The (100) face of HfRu2V (I4/mmm) was studied in ML-DFT (r2SCAN), where its work function equals 4.30 eV. The (13-1) face of Mg2Ni7 (C2/m) was studied in ML-DFT-PBEsol, where its work function equals 4.40 eV.